Approximate values from a learned model for materials that may not exist (not simulated directly)

ML-r²SCAN+rVV10 run on sodium beryllium phosphate [Pnma, orthorhombic] finished: predicted E_g = 6.3 eV